Neural-network predictions for materials that may not exist:

- C32Cl22F2N6NiS4 (space group P-1): ML-r²SCAN+rVV10 shifted to the HSE06 gap estimated onset above band gap 0.30 eV